Approximate values from a learned model for known or invented materials:

## Nb5WSc2Si2 (1 0 0) in P4/mbm
ML-DFT (r2SCAN) results
E_vac − EF: 3.7 eV

## Pt3Zn on 3C-SiC(001)
ML-DFT (r2SCAN) results
specific interfacial energy: 0.3 J/m^2

## Ta8SbS in P4mm
ML-r2SCAN+rVV10 results
E_f: -0.2 eV atom⁻¹

## monolayer SnSe2 on Sb(0001)
ML-r2SCAN+rVV10 with HSE06 band edges results
remark: this method failed a lab check
n-type SBH: 0.1 eV

## InAl3N4 in Pm, N on Al's site
ML-r2SCAN with HSE06 band edges results
remark: further charges may be stable
trap level Et − Ev (+/0): 1.8 eV

## RuAl(110) bonded to LaScO3(001)
ML-r2SCAN+rVV10 with HSE06 band edges results
n-type SBH: 2.4 eV

## CoAl(110) on SnO(001) (litharge structure)
ML-r2SCAN+rVV10 results
remark: this method failed a lab check
interfacial work of separation: 1.4 J/m^2

## Fe2Zr2C3 (2 0 -1) in C2/m
ML-DFT (r2SCAN) results
E_vac − EF: 3.5 eV